Al0.125Ga0.875As0.625P0.375/Si on AlAs(110); ML-HSE06 + SOC (remark: this method failed a lab check); ΔEc (second layer relative to the first layer): -0.60 eV
cubic GaAs(100)/tetragonal Ba2PbO4(001) heterojunction; ML-r2SCAN+rVV10 with HSE06 band edges; ΔEv (film relative to the substrate): 2.50 eV
SrFeAsO (I-4m2); ML-r²SCAN; shear modulus: 36.5 GPa
AgCoF4 (P21/c); ML-HSE06; high-frequency dielectric constant: 3.47
Al(Zr) alloy at 400 K; ML-r²SCAN; free energy change per solute atom on segregation from the bulk to grain boundaries: -0.47 eV
(SiO2)0.795(Y2O3)0.084(Sc2O3)0.066(Ta2O5)0.054 glass; ML-r²SCAN (remark: a learned potential made the glass); E_form: -3.10 eV per atom
orthorhombic Ba2ZnAs2(010)/hexagonal WSe2(0001) stack; ML-r2SCAN+rVV10 (remark: this method failed a lab check); interface separation energy: 0.44 J/m^2
amorphous Sb45Ge16Te33S6; ML-r2SCAN+rVV10 (remark: a learned potential made the glass); mass density ρm: 5.72 g/cm3
KZr5N7 (Cmcm), (130)-oriented surface; ML-r²SCAN; valence band maximum below the vacuum level: 3.68 eV
amorphous As24Si17Ge11Se32Te16; ML-r2SCAN+D3 (remark: a learned potential made the glass); estimated E_gap (excl. tail states): 1.48 eV
NaNP2 (R-3m); ML-r2SCAN+rVV10; hole eff. mass: 0.73 mₑ
Rh, isolated Mg solute atom; ML-r²SCAN; E_sol relative to the pure solute element: -0.83 eV